Q: What does ML-r²SCAN+rVV10 give for K2Na3Br5 (space group C2/m)?
A: The energy separation ΔE to the next valence band is 0.004 eV.

Task: estimate the ML-r2SCAN result for TmCo2Si2 (space group No. 139).
Answer: spectral position of the reflectivity minimum 464 nm